Estimated by a model fitted to DFT

According to estimated r2SCAN meta-GGA, Pd migration by the interstitial mechanism in LaAlO3 (space group R-3c) (rhombohedral, charge 0) has a migration barrier of 1.23 eV.
At the estimated HSE06 hybrid DFT level, the Fe-Cl pair (Fe_{i}–Cl_{Si}) in silicon shows a complex binding energy for (Cl_{Si}-Fe_{i})^{•} from Cl_{Si}^{•} + Fe_{i}^{×} (isolated defects minus complex) of 1.09 eV.
At the estimated HSE06 hybrid DFT level, the vacancy-S pair (V_{W}–S_{Se}) in 2H-tungsten diselenide (space group P6_3/mmc) (remark: shallow levels aren't counted) shows a (2-/-) defect level above the top of the valence band of 0.91 eV.
According to ML-predicted HSE06 hybrid DFT, the Fe-C pair (Fe_{i}–C_{i}) in tetragonal strontium titanate (remark: shallow levels aren't counted) has a (2-/-) defect level above the top of the valence band of 3.34 eV.
At the surrogate HSE06 hybrid DFT level, Al on Zn's site next to interstitial Fe in wurtzite ZnO (space group P63mc) shows a complex binding energy for Fermi level at the valence band maximum (isolated defects minus complex) of -1.41 eV.
According to ML-predicted HSE06 hybrid DFT, As migration by the interstitial mechanism in HfSiO4 (space group I41/amd) (zircon-type, charge +1) has a migration barrier of 0.66 eV.
At the ML-predicted HSE06 hybrid DFT level, B on Hf's site next to Ta on Hf's site in monoclinic HfO2 (space group P21/c) shows a complex binding energy for (B_{Hf}-Ta_{Hf})^{•} from B_{Hf}^{×} + Ta_{Hf}^{•} (isolated defects minus complex) of 0.3 eV.
According to surrogate r2SCAN meta-GGA, Pd hopping between interstitial positions in zircon-type ZrSiO4 (q = 0) has a migration barrier of 0.14 eV.
At the ML-HSE06 hybrid DFT level, the Mn-Ti pair (Mn_{i}–Ti_{Al}) in corundum (alumina) shows a complex binding energy for (Ti_{Al}-Mn_{i})^{••} from Ti_{Al}^{•} + Mn_{i}^{•} (isolated defects minus complex) of 0.1 eV.
At the ML-predicted HSE06 hybrid DFT level, Ga on Hf's site next to Ge on Zr's site in HfZrO4 (space group Pc) (an ordered alloy) (remark: shallow levels aren't counted) shows a (0/+) defect level above the top of the valence band of 0.74 eV.
According to ML-estimated HSE06 hybrid DFT, the Zr-Mg pair (Zr_{B}–Mg_{B}) in h-boron nitride has a complex binding energy for (Mg_{B}-Zr_{B})^{••} from Mg_{B}^{•} + Zr_{B}^{•} (isolated defects minus complex) of 0.6 eV.
According to ML-predicted HSE06 hybrid DFT, the O-Al pair (O_{Ge}–Al_{Ge}) in germanium has a complex binding energy for Fermi level at the conduction band minimum (isolated defects minus complex) of 1.12 eV.